Machine-learning estimates, not calculations

A defect pair of a Ba-on-Hf substitution and a Se-on-O substitution in m-HfO2 was studied in surrogate HSE06, where its binding energy E_b (neutral pair from neutral constituents, energy released on pairing) equals 2.68 eV. Sn on Al's site next to interstitial Co in alpha-Al2O3 in R-3c was studied in ML-predicted HSE06, where its binding energy E_b (Sn_Al[-1] + Co_i[-1] -> (Sn_Al–Co_i)[-2], energy released on pairing) equals 0.81 eV. Within ML-HSE06, a defect pair of a C-on-O substitution and an O vacancy in rutile SnO2 is found to have a binding energy E_b (C_O[+2] + V_O[0] -> (C_O–V_O)[+2], energy released on pairing) of 1.21 eV. Within estimated HSE06, a defect pair of a substitutional Ga atom and a substitutional Zn atom in Ge is found to have a binding energy E_b (Ga_Ge[-1] + Zn_Ge[-2] + h⁺ -> (Ga_Ge–Zn_Ge)[-2], energy released on pairing) of -0.38 eV. A defect pair of a Fe-on-Si substitution and a Si vacancy in zircon-type ZrSiO4 was studied in estimated HSE06, where its binding energy E_b (Fe_Si[-2] + V_Si[-4] -> (Fe_Si–V_Si)[-6], energy released on pairing) equals -2.05 eV. Within estimated HSE06, a defect pair of a vanadium interstitial defect and a vanadium interstitial defect in Si is found to have a binding energy E_b (vanadium_i[+1] + vanadium_i[+1] -> (vanadium_i–vanadium_i)[+2], energy released on pairing) of 0.7 eV. A defect pair of a Mg-on-C substitution and a P-on-C substitution in 4H-SiC in P6_3mc was studied in ML-predicted HSE06, where its binding energy E_b (Mg_C[+2] + P_C[+1] -> (Mg_C–P_C)[+3], energy released on pairing) equals -0.44 eV. A defect pair of a C interstitial defect and a K interstitial defect in InP was studied in estimated HSE06, where its binding energy E_b (C_i[+2] + K_i[+1] -> (C_i–K_i)[+3], energy released on pairing) equals -0.24 eV. A defect pair of a substitutional Ga atom and a Na interstitial defect in cubic diamond (C) was studied in ML-predicted HSE06, where its binding energy E_b (Ga_C[0] + Na_i[+1] -> (Ga_C–Na_i)[+1], energy released on pairing) equals 0.79 eV. A defect pair of a Hf-on-Ga substitution and a P-on-Ga substitution in GaAs was studied in ML-HSE06, where its binding energy E_b (Hf_Ga[+1] + P_Ga[+2] -> (Hf_Ga–P_Ga)[+3], energy released on pairing) equals -0.51 eV. A defect pair of a Cu antisite on the O site and a Ge-on-Cu substitution in Cu2O in Pn-3m was studied in estimated HSE06, where its binding energy E_b (Cu_O[0] + Ge_Cu[+1] -> (Cu_O–Ge_Cu)[+1], energy released on pairing) equals 1.37 eV. A defect pair of a F-on-O substitution and a Sc-on-Zn substitution in ZnO was studied in ML-HSE06, where its binding energy E_b (F_O[+1] + Sc_Zn[+1] -> (F_O–Sc_Zn)[+2], energy released on pairing) equals -0.66 eV. Within estimated HSE06, a defect pair of a Ga-on-Si substitution and a Sr-on-Si substitution in α-quartz SiO2 is found to have a binding energy E_b (Ga_Si[0] + Sr_Si[0] -> (Ga_Si–Sr_Si)[0], energy released on pairing) of 1.95 eV. A defect pair of a B-on-Be substitution and a vanadium interstitial defect in wurtzite BeO was studied in ML-estimated HSE06, where its binding energy E_b (E_F at the CBM, energy released on pairing) equals 1.07 eV. Within ML-estimated HSE06, a defect pair of an I-on-O substitution and a Zr-on-Ga substitution in beta-Ga2O3 is found to have a binding energy E_b (I_O[+2] + Zr_Ga[+1] -> (I_O–Zr_Ga)[+3], energy released on pairing) of -0.87 eV. A defect pair of a Mg-on-La substitution and a F interstitial defect in A-La2O3 was studied in ML-HSE06, where its binding energy E_b (Mg_La[0] + F_i[0] -> (Mg_La–F_i)[0], energy released on pairing) equals 1 eV.